Crystal  Method  Remark  Hole barrier from the first layer into the second [eV]
Si0.46875Ge0.53125/GaP0.625Sb0.375 on Si0.5Ge0.5(001)  ML-HSE06 with spin–orbit coupling  this method failed a lab check  -0.22
Ge/GaAs0.9375P0.0625 on GaAs(001)  ML-HSE06 with spin–orbit coupling  this method failed a lab check  0.59